Q: What does ML-r2SCAN+rVV10 with HSE06 band edges give for a La self-interstitial (Laᵢ) in LaAuSnTe₃ in Cmcm (remark: further charges may be stable)?
A: The trap level Et − Ev (0/1+) is 0.8 eV.

Task: estimate the ML-r2SCAN with HSE06 band edges result for a F substitutional on S (F_S) in Cd₄OS₃ in Pmn2₁ (remark: further charges may be stable).
Answer: trap level Et − Ev (0/1+) 1.7 eV

Task: estimate the ML-r2SCAN+rVV10 with HSE06 band edges result for a Sb-site vacancy (V_Sb) in AlSb (aluminium antimonide) in P4̄2₁m (remark: further charges may be stable).
Answer: trap level Et − Ev (0/1+) 0.7 eV

Task: estimate the ML-r2SCAN with HSE06 band edges result for Br on Se's site in RhSbSe in P213 (remark: further charges may be stable).
Answer: trap level Et − Ev (0/1+) 1.1 eV

Task: estimate the ML-DD-RSH-CAM result for a Mn substitutional on Zn (Mn_Zn) in K₂Zn(H₂P₂O₇)₂·2H₂O in P1̄ (remark: further charges may be stable).
Answer: trap level Et − Ev (0/1+) 4.1 eV

Q: What does ML-HSE give for an In substitutional on As (In_As) in sperrylite (platinum diarsenide) (remark: further charges may be stable)?
A: The trap level Et − Ev (0/1+) is 0.1 eV.

Q: What does ML-r2SCAN with HSE06 band edges give for a Nb substitutional on Ti (Nb_Ti) in Sm₂Ti₂O₅S₂ in I4/mmm (remark: further charges may be stable; 4f levels left out)?
A: The trap level Et − Ev (0/1+) is 1.9 eV.

Q: What does ML-HSE give for a P substitutional on N (P_N) in MgZrN₂ in I4₁/amd (remark: further charges may be stable)?
A: The trap level Et − Ev (0/1+) is 0.5 eV.